Machine-learning estimates, not calculations

{"formula": "cubic lithium chloride (100) with a cubic TmAu (111) overlayer", "xc": "ML-r2SCAN+rVV10", "remark": "this method failed a lab check: work of separation", "interfacial work of separation [J/m²]": 0.59}
{"formula": "tetragonal zinc fluoride (110) with a silicon carbide (110) (F-43m) overlayer", "xc": "ML-r2SCAN+rVV10", "interfacial work of separation [J/m²]": 2.27}